Estimates, from a fitted model

Columns: ML-estimated band gap [electron volts]; ML-estimated modulus of rigidity [GPa]; ML-estimated fusion temperature [K]; ML-estimated electronic dielectric constant
Sr$_{4}$InSbO$_{8}$: 3.91, 59, 2078, 3.6
Cd$_{4}$InAgSe$_{6}$: 1.43, 15, 1254, 6.7
Ba$_{2}$La$_{2}$S$_{3}$O$_{2}$: 3.37, 30, 1863, 4.8
Na$_{3}$Cu$_{2}$As$_{5}$S$_{10}$: 1.82, 12, 688, 6.5
Sc2Lu3Ag5Se10: 1.50, 25, 1396, 8
Cr$_{4}$PbTe$_{4}$S$_{3}$: 0.42, 26, 1268, 14
Ba2Lu2ZrSe7: 1.42, 28, 1751, 6.9
Sr$_{2}$InSbS$_{5}$: 2.33, 23, 1187, 6.4
HoSiPPb$_{2}$O$_{8}$: 4.10, 40, 1470, 3.7
Se$_{3}$Br$_{7}$: 2.26, 5.6, 362, 5.4
K$_{2}$NaTiCl$_{6}$: 2.19, 10, 839, 2.7
Mg$_{2}$NBr: 3.70, 54, 1557, 4.4
K0.25Li0.75CuSnSe3: 1.15, 16, 905, 7.7
Cs2ZnAs4H8O16: 4.87, 13, 717, 2.5
CrAg3FO4: 1.94, 11, 826, 5.2
GdCS$_{3}$: 2.86, 24, 1220, 6.1
Ta$_{2}$Zn$_{3}$S$_{8}$: 1.73, 21, 1347, 6.9
Cs$_{8}$MnAg$_{2}$PdS$_{8}$: 1.60, 10, 971, 4.2
Tl$_{3}$Sr$_{3}$O$_{8}$: 2.09, 41, 1578, 5.0
InAg1.75Sb5.65Ga0.1Se11: 0.98, 14, 817, 14
CsBiP$_{2}$S$_{6}$: 2.31, 11, 918, 5.8
Ce0.88Sm0.12O1.9: 3.17, 80, 2672, 5.4
Li2ZnGeTe4: 1.00, 11, 907, 7.2
KGaTe$_{2}$: 1.65, 12, 1040, 6.5
Bi2Te2.97S0.03: 0.17, 18, 851, 35
Er$_{6}$PAg$_{3}$O$_{13}$: 3.69, 49, 1824, 3.9
TmP$_{0.92}$As$_{0.08}$Se$_{4}$: 1.86, 16, 1145, 6.5
SrTi$_{2}$BeO$_{6}$: 3.40, 110, 1913, 5.1
Ba$_{2}$InSmTe$_{4.3}$Se$_{0.7}$: 1.46, 18, 1372, 7.2
Na$_{2}$In$_{2}$SiSe$_{6}$ (Cc): 2.63, 11, 972, 5.1
Rb$_{2}$SnS$_{3}$: 2.89, 8.0, 959, 3.7
BaBiBrO$_{2}$: 3.48, 19, 1325, 4.1